Machine-learning estimates:

formula, symmetry, theory, result
Li10Ca4O9 (lithium calcium oxide), P4_2/nmc, ML-r2SCAN meta-GGA, ε_∞ (r2SCAN) 3.1
AgKRbPoBr, P6_3mc, ML-r2SCAN meta-GGA, ε_∞ (r2SCAN) 5.2
SrSnRuO6 (strontium tin ruthenium oxide), R3, ML-HSE06 hybrid DFT, clamped-ion dielectric permittivity ε(∞) 4.9
Rb3Fr2AtO6, C2/m, ML-r2SCAN meta-GGA, ε_∞ (r2SCAN) 3.4
La2TiS5 (lanthanum titanium sulfide), C2/m, ML-r2SCAN meta-GGA, clamped-ion dielectric permittivity ε(∞) 9
Bi2BaSb2Te6O3, Cc, ML-r2SCAN and HSE06, clamped-ion dielectric permittivity ε(∞) 13
Cu3Tl2Li4Sb2P11, Fm-3m, ML-HSE06 hybrid DFT, clamped-ion dielectric permittivity ε(∞) 12
Sr5NbN5 (strontium niobium nitride), Pbcm, ML-HSE06 hybrid DFT, clamped-ion dielectric permittivity ε(∞) 5.3
LiCa2ReN4 (lithium calcium rhenium nitride), P2_1/m, ML-HSE06 hybrid DFT, clamped-ion dielectric permittivity ε(∞) 4.9
TaCu2Sm2LaBaO10, P-1, "ML-HSE06, on the structure from r2SCAN+U", clamped-ion dielectric permittivity ε(∞) 4.5
MgSO4·4H2O, P1, ML-r2SCAN and r2SCAN+rVV10, clamped-ion dielectric permittivity ε(∞) 2.3
CaCuTa2O7 (calcium copper tantalum oxide), P2_1/c, ML-HSE06 hybrid DFT, clamped-ion dielectric permittivity ε(∞) 4.4
NiMnMg15Na2O18, Ima2, ML-r2SCAN+U and HSE06, clamped-ion dielectric permittivity ε(∞) 3.1
RbMnI3 (rubidium manganese iodide), P6_3/mmc, ML-HSE06 hybrid DFT, clamped-ion dielectric permittivity ε(∞) 3.8
In5Sn24Sb5 (indium tin antimonide), Pn-3, ML-r2SCANh, clamped-ion dielectric permittivity ε(∞) 19
La2Nd3V5O20 (lanthanum neodymium vanadium oxide), P4_1, ML-HSE06 hybrid DFT, clamped-ion dielectric permittivity ε(∞) 3.9